Estimates, from a fitted model

# ML-estimated band gap [eV]; ML-estimated bulk modulus B [gigapascals]; ML-estimated mean atomic volume [Å³]
Cu₃In₄Mo₃O₁₈: 2.50 109 13.1
Na₂Sn₀.₄Ti₀.₆H₆O₆: 4.42 36.1 9.6
Hg3PS4Br: 2.58 31.2 24
Ge₃Se₁₅Sr₇Ti: 1.74 37.2 27
AlCuEuSe₃: 2.19 44.8 24
RbS₆Sb: 2.24 15.1 27
AsCs₂Eu₃LiS₈: 1.65 34.1 27
Rb3Sr2Sn3I4Br9: 2.63 13.8 38